Output of a DFT surrogate for known or invented materials

According to ML-r²SCAN+rVV10, monoclinic PdSe2V in P21/c, No. 14 has an elastic constant (C66) of 19.9 GPa.
At the ML-r2SCAN level, orthorhombic CaGa2Zn4 in Cmmm, No. 65 shows an elastic constant (C66) of 39.4 GPa.